Surrogate-model predictions

We ran surrogate r2SCAN+rVV10 on cubic NdB$_{6}$ (111) covered by WC-type ZrTe (10$\bar{1}$1) and found that its work of interfacial separation is 1.94 J m-2.
When face-centered cubic Pb (111) covered by hexagonal Nb$_{3}$Se$_{4}$ (11$\bar{2}$0) is calculated with surrogate r2SCAN+rVV10, the work of interfacial separation is 0.74 J m-2.
When rhombohedral LaCuO$_{2}$ (11$\bar{2}$0) covered by cubic RuSi (100) is calculated with surrogate r2SCAN+rVV10, the work of interfacial separation is 1.3 J m-2.
We ran surrogate r2SCAN+rVV10 on hexagonal TaSi$_{2}$ (0001) covered by tetragonal MoSi$_{2}$ (101) and found that its work of interfacial separation is 3.38 J m-2.
We ran surrogate r2SCAN+rVV10 on the Re-terminated ReB$_{2}$ (0001)/Ni (111) interface (remark: this method has passed no lab check, and failed one on pairs that react) and found that its work of separation (WoS) is 5.16 J m-2.
We ran surrogate r2SCAN+rVV10 on rhombohedral NaErS$_{2}$ (10$\bar{1}$1) covered by orthorhombic NiGe (101) (remark: this method failed a lab check: work of separation) and found that its work of interfacial separation is 1.02 J m-2.
We ran surrogate r2SCAN+rVV10 on α-GaF$_{3}$ (01$\bar{1}$2) covered by tetragonal TiSb$_{2}$ (112) (remark: this method failed a lab check: work of separation) and found that its work of interfacial separation is 0.85 J m-2.
We ran surrogate r2SCAN+rVV10 on monoclinic Cu$_{2}$SiS$_{3}$ (010) covered by cubic ZnSe$_{2}$ (110) and found that its work of interfacial separation is 0.54 J m-2.
When the 4H-structured SiC (10$\bar{1}$0)/Ca (001) interface is calculated with surrogate r2SCAN+rVV10 (remark: this method failed its lab check), the work of separation (WoS) is 2.67 J m-2.
When R-3m PtCoO2(01-12) on Pm-3m CoGa(110) is calculated with surrogate r2SCAN+rVV10, the work of interfacial separation is 2.38 J m-2.
We ran surrogate r2SCAN+rVV10 on orthorhombic Pd$_{2}$B (101) covered by CuAu-type NbIr (100) and found that its work of interfacial separation is 4.38 J m-2.
We ran surrogate r2SCAN+rVV10 on the Y$_{2}$Si$_{2}$O$_{7}$ (111)/Pt (001) interface (remark: this method failed a lab check: a work of adhesion's change between two substrates) and found that its work of separation (WoS) is 1.04 J m-2.
When hexagonal SrPd$_{5}$ (0001) covered by B2 LiTl (111) is calculated with surrogate r2SCAN+rVV10, the work of interfacial separation is 2.88 J m-2.
When orthorhombic Sn$_{2}$S$_{3}$ (101) covered by orthorhombic PtSi (101) is calculated with surrogate r2SCAN+rVV10 (remark: this method failed a lab check: work of separation), the work of interfacial separation is 0.99 J m-2.
When R-3m RbDyO2(0001) on P4/nmm AgLaOS(001) is calculated with surrogate r2SCAN+rVV10, the work of interfacial separation is 0.66 J m-2.
We ran surrogate r2SCAN+rVV10 on I4/mcm Ta2B(001) on Pbca PdS2(001) (remark: this method failed a lab check: work of separation) and found that its work of interfacial separation is 2.84 J m-2.
We ran surrogate r2SCAN+rVV10 on the NiSi (111)/Pb (111) interface (remark: this method has passed no lab check, and failed one on pairs that react) and found that its work of separation (WoS) is 1.53 J m-2.
When cubic LaP (100) covered by 3C-Ag (100) is calculated with surrogate r2SCAN+rVV10 (remark: this method failed a lab check: work of separation), the work of interfacial separation is 1.31 J m-2.
When orthorhombic ScGe$_{2}$ (021) covered by β-Co (100) is calculated with surrogate r2SCAN+rVV10, the work of interfacial separation is 3.16 J m-2.
When B3 BeTe (100) covered by tetragonal Y$_{2}$BiO$_{2}$ (001) is calculated with surrogate r2SCAN+rVV10 (remark: this method failed a lab check: work of separation), the work of interfacial separation is 1.81 J m-2.
We ran surrogate r2SCAN+rVV10 on Cmcm Al2TiO5(011) on I-42d CdGeAs2(110) and found that its work of interfacial separation is 0.27 J m-2.
We ran surrogate r2SCAN+rVV10 on P63/mmc NbSe2(0001) on I4/mmm Gd2BiO2(101) and found that its work of interfacial separation is 1.11 J m-2.
When hexagonal Pr (0001) covered by trigonal TiTe$_{2}$ (0001) is calculated with surrogate r2SCAN+rVV10, the work of interfacial separation is 2.11 J m-2.
We ran surrogate r2SCAN+rVV10 on tetragonal Mo$_{2}$B (211) covered by ζ-Fe2N-type W$_{2}$C (010) and found that its work of interfacial separation is 5.33 J m-2.